README: all listed values are machine-learned estimates of what the stated method would give and should not be cited as calculations or measurements. Some random noise has been added.

The surrogate r2SCAN+rVV10 value of the separation energy per unit area (after relaxation, impurity kept on the side that minimizes the energy) for Pd(111) on ZnO(11-20) (wurtzite structure) with a sheet density of 4.6e14 Cl atoms per cm² between them (remark: this method failed a lab check: a work of adhesion's change between two substrates) is 0.7 J/m2.
When the complex formed when B at an interstitial site joins the vacancy-dopant cluster SiV in germanium is treated with surrogate HSE06, the incremental binding energy (separate cluster and interstitial minus the combined complex, all neutral) is about 5.93 eV.
Surrogate r2SCAN predicts the relaxed separation work for a film of Cu(001) on Sb2O3(100) (valentinite structure) with a sheet density of 2.3e14 H atoms per cm² at the interface (remark: not checked against measurements) to be 0.20 J/m2.
Modelling substitutional Cd and the In_C substitutional defect in adjacent positions in the diamond lattice with surrogate HSE06, one finds that the pairing energy (isolated neutral defects minus neutral pair, positive if bound) is 1.5 eV.
Surrogate HSE06 predicts the association energy (energy released on pairing, with all species neutral) for Li on a host lattice site with the Pd-on-Ge substitution as its nearest neighbour in Ge (Fd-3m) to be 1.31 eV.
The value we adopt for the surrogate r2SCAN+rVV10 relaxed adhesion energy (work per area to split the interface, minimized over which surface keeps the impurity) of the TiN(001)/PtSi(011) (MnP structure) interface with Cr at 1/2 monolayer coverage (remark: this method has passed no lab check, and failed one on pairs that react) is 3.5 J/m2.
Note on one Li atom in an interstitial position located at the Si(110)/V3Si boundary (remark: an idealized interface): best-site segregation energy (interface minus semiconductor interior) with surrogate r2SCAN is -0.7 eV.
Our surrogate r2SCAN estimate of the energy of segregation (dopant at the optimal interface site minus dopant in the semiconductor) for B at an interstitial site at the plane of contact between TaRu and SiGe(001) (remark: an idealized interface) is -3.8 eV.
Estimated interfacial segregation energy (energy at the preferred interface site, taking the semiconductor interior as zero) for amorphous La0.8Si0.2O1.6 on Si(001) with a single Li interstitial at the interface (remark: an idealized interface; a learned potential made the glass) (surrogate r2SCAN): -1.08 eV.
The surrogate HSE06 functional places the defect binding energy (pair and separate parts all uncharged, positive means bound) for Mg occupying one Sc site as a nearest neighbour of C substituting for Sc in Sc2O3 (Ia-3) at about 4.76 eV.
The surrogate r2SCAN data give the relaxed film-substrate work of separation for VN(110) (rock salt structure) covered first with F at 0.58 monolayer coverage and then with Ni(111) (remark: not checked against measurements) as 0.2 J/m2.
